- Y₂S₃ (diyttrium trisulfide) (P2₁/m): ML-DFT (r2SCAN) electronic permittivity by r2SCAN 5.89
- Ba₃YCo₂O₈ (C2/m): ML-hybrid DFT (HSE06) estimated band gap 2.25 eV
- hexagonal WB₂(101̄2) on top of rhombohedral LaAlO₃(011̄2): ML-r²SCAN+rVV10 with HSE06 band edges (remark: this method failed a lab check) electron barrier 2.36 eV
- Ba₂CaSb₂ (P2₁/c): ML-DFT (r2SCAN) electronic permittivity 7.32
- orthorhombic Sr₃As₄(010) on cubic BaZrO₃(110): ML-r²SCAN+rVV10 with HSE06 band edges valence offset (film less substrate) 3.32 eV
- monolayer WS₂ covered by a-HfO₁.₇₁N₀.₁₉: ML-r²SCAN with hybrid band edges (remark: a learned potential made the glass; this method failed a lab check) electron barrier 1.82 eV
- ZrSiSe–monolayer GaS interface: ML-r²SCAN+rVV10 with HSE06 band edges (remark: this method failed a lab check) electron barrier 1.35 eV
- Ti₆ON₂ (P3̄1m), (21̄1̄1)-oriented surface: ML-DFT (r2SCAN) work function 3.87 eV
- C₈H₄Co₂S₂ (P2₁/c): ML-r²SCAN+rVV10 mean electron mass 4.8 m_e
- Ba₄RhO₆ (R3̄c), neutral missing Ba atom (v_Ba), at the Ba-rich extreme: ML-DFT (r2SCAN) defect formation energy 5.34 eV
- CaAu3Ni4O12 (Im-3), (310) surface: ML-DFT (r2SCAN) surface energy 1.43 J/m2
- TlMg on amorphous HfSiO4: ML-DFT (r2SCAN) (remark: a learned potential made the glass; this method failed a lab check) effective work function 3.71 eV
- Na₁₆Nb₂ON₈ (R3̄): ML-hybrid DFT (HSE06) electronic permittivity 3.82
- largely disordered Y3Ir on amorphous ZrO2: ML-DFT (r2SCAN) (remark: a learned potential made the glass; this method failed a lab check) effective work function 3.51 eV
- Sr₄Tc₆O₁₉ (Pn3̄), (100)-oriented surface: ML-DFT (r2SCAN) work function 4.52 eV
- Ca₅Mg₅Sc₃Zn₂Ir₅ (Pmmm): ML-DFT (r2SCAN) plasma frequency 2.97 eV
- V4Ga3Co2Mo2 (P4/mmm): ML-DFT (r2SCAN) shear modulus 90 GPa
- Ag₅Au₄Ga₂ (C2/m), (113)-oriented surface: ML-DFT (r2SCAN) surface energy 0.82 J/m2
- bcc V(110) deposited on C-type Dy₂O₃(110): ML-r²SCAN+rVV10 (remark: this method failed a lab check) work of separation 1.84 J/m²
- CdSbAs (C2), (201)-oriented surface: ML-r²SCAN+rVV10 ionization energy 4.71 eV
- crystalline Zr3Nb on amorphous HfO2 with 4.5 O/nm² between them: ML-DFT (r2SCAN) (remark: a learned potential made the glass) unrelaxed work of separation 3.40 J/m²
- Hf₃Pd₁₂Al (P4/mmm): ML-DFT (r2SCAN) phonon-limited resistivity at 300 K 18.5 μΩ cm
- Nb₁₆V₃AgC₁₇ (I4₁md): ML-DFT (r2SCAN) phonon-limited resistivity at 300 K 70 μΩ cm
- K₉Ba₃Y₉Zr₃SnS₂₈ (R3̄m), neutral missing Zr atom (v_Zr), at the Zr-rich extreme: ML-r²SCAN+rVV10 defect formation energy 6.91 eV
- Li₂CdSiTe₄ (Pmn2₁), (120)-oriented surface: ML-r²SCAN+rVV10 ionization energy 5.40 eV
- RbK₂InAs₂ (Ibam), (101)-oriented surface: ML-r²SCAN+rVV10 ionization energy 2.83 eV
- amorphous B48Hf29Al23 oxynitride with 17% N: ML-r²SCAN+rVV10 (remark: a learned potential made the glass) Young's modulus 108 GPa
- MgHfN₂ (I4₁/amd), Al substituting for Mg (Al_Mg), in the growth environment that most promotes this defect: ML-r²SCAN with HSE06 band edges (remark: further charges may be stable) formation energy with Fermi level in mid gap 0.11 eV
- amorphous Sn40Zn33Mg22Al5 oxide: ML-r²SCAN+rVV10 (remark: a learned potential made the glass) density 5.59 g/cm³
- SrPdPtSc₂ (P4/nmm): ML-DFT (r2SCAN) shear modulus 18.6 GPa
- GeVSbO₆ (P4₂nm), (100)-oriented surface, from the bulk band edges: ML-hybrid DFT (HSE06) ionization energy 7.79 eV
- RbPoO₂(OH) (P1̄): ML-DFT (r2SCAN) bulk modulus 23.2 GPa